Task: estimate the ML-r²SCAN+rVV10 with HSE06 band edges result for Pt(111)/ZrSiO4(100) (zircon structure).
Answer: Schottky barrier to the conduction band 2.8 eV

Task: estimate the ML-r²SCAN+rVV10 with HSE06 band edges result for Cu3Au(111)/MgO(001) (rock salt structure).
Answer: Schottky barrier to the conduction band 3.9 eV

Task: estimate the ML-r²SCAN+rVV10 with HSE06 band edges result for Pt3Sn(111) on ZrO2(210) (polar orthorhombic hafnia structure).
Answer: Schottky barrier to the conduction band 2.6 eV

Q: What does ML-r²SCAN+rVV10 with HSE06 band edges give for Pb(111)/LaOCl(001) (matlockite structure)?
A: The Schottky barrier to the conduction band is 1.5 eV.

Q: What does ML-r²SCAN+rVV10 with HSE06 band edges give for TiN(001)/Al2O3(11−20) (corundum structure)?
A: The Schottky barrier to the conduction band is 2.5 eV.

Task: estimate the ML-r²SCAN+rVV10 with HSE06 band edges result for Pt3Sn(111)/ZrO2(100) (polar orthorhombic hafnia structure).
Answer: Schottky barrier to the conduction band 1.8 eV

Task: estimate the ML-r²SCAN+rVV10 with HSE06 band edges result for CuAu(101)/AlF3(10−10) (rhombohedral trifluoride structure).
Answer: Schottky barrier to the conduction band 2.8 eV

Q: What does ML-r²SCAN+rVV10 with HSE06 band edges give for Mo(110)/In2O3(01−12) (corundum structure)?
A: The Schottky barrier to the conduction band is -0.6 eV.

Q: What does ML-r²SCAN+rVV10 with HSE06 band edges give for Pb(001) on GaPO4(01−12) (berlinite structure)?
A: The Schottky barrier to the conduction band is 2.3 eV.

Task: estimate the ML-r²SCAN+rVV10 with HSE06 band edges result for Pt(001) on TiO2(101) (rutile structure).
Answer: Schottky barrier to the conduction band 1.0 eV

Q: What does ML-r²SCAN+rVV10 with HSE06 band edges give for Sn(100)/GaN(10−10) (wurtzite structure)?
A: The Schottky barrier to the conduction band is 1.1 eV.

Q: What does ML-r²SCAN+rVV10 with HSE06 band edges give for K(110)/HfO2(101) (tetragonal zirconia structure)?
A: The Schottky barrier to the conduction band is 0.8 eV.

Task: estimate the ML-r²SCAN+rVV10 with HSE06 band edges result for Pb(001)/B2O3(01−11) (trigonal boria structure).
Answer: Schottky barrier to the conduction band 2.6 eV

Q: What does ML-r²SCAN+rVV10 with HSE06 band edges give for Hf(0001) on NaCl(001) (rock salt structure)?
A: The Schottky barrier to the conduction band is 1.9 eV.

Task: estimate the ML-r²SCAN+rVV10 with HSE06 band edges result for Ir(001) on InTaO4(−111) (wolframite structure).
Answer: Schottky barrier to the conduction band 2.4 eV

Task: estimate the ML-r²SCAN+rVV10 with HSE06 band edges result for TiN(001)/GaN(10−10) (wurtzite structure).
Answer: Schottky barrier to the conduction band 0.8 eV

Q: What does ML-r²SCAN+rVV10 with HSE06 band edges give for Cd(0001) on HfGeO4(112) (scheelite structure)?
A: The Schottky barrier to the conduction band is 2.8 eV.

Task: estimate the ML-r²SCAN+rVV10 with HSE06 band edges result for Rh(001)/MgCO3(10−14) (calcite structure).
Answer: Schottky barrier to the conduction band 3.0 eV

Task: estimate the ML-r²SCAN+rVV10 with HSE06 band edges result for CoAl(110)/BiOCl(001) (matlockite structure).
Answer: Schottky barrier to the conduction band 0.0 eV

Q: What does ML-r²SCAN+rVV10 with HSE06 band edges give for Sb(0001)/Ta2O5(111) (B-type pentoxide structure)?
A: The Schottky barrier to the conduction band is 1.3 eV.

Task: estimate the ML-r²SCAN+rVV10 with HSE06 band edges result for Li(110)/SiO2(0001) (quartz structure).
Answer: Schottky barrier to the conduction band 1.0 eV

Task: estimate the ML-r²SCAN+rVV10 with HSE06 band edges result for Ta(110)/Na2O(111) (antifluorite structure).
Answer: Schottky barrier to the conduction band 2.3 eV

Task: estimate the ML-r²SCAN+rVV10 with HSE06 band edges result for Sb(0001)/TiO2-terminated SrTiO3(001) (cubic perovskite structure).
Answer: Schottky barrier to the conduction band 1.1 eV

Q: What does ML-r²SCAN+rVV10 with HSE06 band edges give for TiAl(101)/Ga2O3(11−20) (corundum structure)?
A: The Schottky barrier to the conduction band is 0.2 eV.